Surrogate-model predictions

ML-estimated r2SCAN+rVV10 run on diamond-type C(001)–Re(0001) interface (remark: this method failed its lab check) finished: work of separation = 4.53 J/m²
ML-estimated r2SCAN+rVV10 run on YAlO3(110) on a CaCO3(0001) substrate finished: work of separation = 1.75 J/m²
ML-estimated r2SCAN+rVV10 run on CoPt(101) on a Ta(100) substrate finished: work of separation = 4.75 J/m²
ML-estimated r2SCAN+rVV10 run on Cu2SnTe3(010) on a Zr2InN(0001) substrate finished: work of separation = 2.51 J/m²
ML-estimated r2SCAN+rVV10 run on Bi2GeO5(100) on a BaHCl(001) substrate finished: work of separation = 0.49 J/m²
ML-estimated r2SCAN+rVV10 run on LaSn3(100) on a WSe2(0001) substrate (remark: this method failed a lab check: work of separation) finished: work of separation = 0.72 J/m²
ML-estimated r2SCAN+rVV10 run on ScB12(110) on a RuSi(110) substrate (remark: this method failed a lab check: work of separation) finished: work of separation = 3.37 J/m²
ML-estimated r2SCAN+rVV10 run on Bi2Ir2O7(100) on an In2S3(001) substrate (remark: this method failed a lab check: work of separation) finished: work of separation = 0.86 J/m²
ML-estimated r2SCAN+rVV10 run on Fm-3m Al(111) on R-3c NaNO3(10-11) (remark: this method failed a lab check: work of separation) finished: work of separation = 0.36 J/m²
ML-estimated r2SCAN+rVV10 run on Ti(0001) on a Sr3Ti2O7(001) substrate (remark: this method failed a lab check: work of separation) finished: work of separation = 1.89 J/m²
ML-estimated r2SCAN+rVV10 run on Sr(001) on CaTiO3(100) (orthorhombic perovskite structure) (remark: this method failed a lab check: a work of adhesion's change between two substrates) finished: work of separation = 0.97 J/m²
ML-estimated r2SCAN+rVV10 run on F-43m YPtSb(110) on P3221 SiO2(01-11) finished: work of separation = 1.89 J/m²
ML-estimated r2SCAN+rVV10 run on ZrPtGe(101) on a rhombohedral InSe(0001) substrate (remark: this method failed a lab check: work of separation) finished: work of separation = 0.85 J/m²
ML-estimated r2SCAN+rVV10 run on Y2SiO5(001)–Y(0001) interface (remark: this method failed a lab check: a work of adhesion's change between two substrates) finished: work of separation = 1.52 J/m²
ML-estimated r2SCAN+rVV10 run on CuAu(001) on a BaZnOS(001) substrate (remark: this method failed a lab check: work of separation) finished: work of separation = 1.13 J/m²
ML-estimated r2SCAN+rVV10 run on Fm-3m NbN(100) on P-3m1 Ag2F(01-11) finished: work of separation = 2.16 J/m²